# Neural-network predictions for materials that may not exist (not first-principles results)

ML-DFT (r2SCAN) run on IrFeIn₉Sc₃Mg₂Y in Pmmn, No. 59 finished: E = 101 GPa
ML-DFT (r2SCAN) run on SnTa₂B in P6₃/mmc, No. 194 finished: E = 214 GPa
ML-DFT (r2SCAN) run on PtRhNiZr in Pmmm, No. 47 finished: E = 278 GPa
ML-DFT (r2SCAN) run on Ti₅Ta in Cm, No. 8 finished: E = 132 GPa